Estimated by a model fitted to DFT

Task: estimate the surrogate r²SCAN+rVV10 result for HfSiS (001) (P4/nmm) on a Ni2B (101) (I4/mcm) substrate.
Answer: work of separation 1.41 J/m²

Task: estimate the surrogate r²SCAN+rVV10 result for HfN (100) (Fm-3m) on a V3Si (110) (Pm-3n) substrate.
Answer: work of separation 3.5 J/m²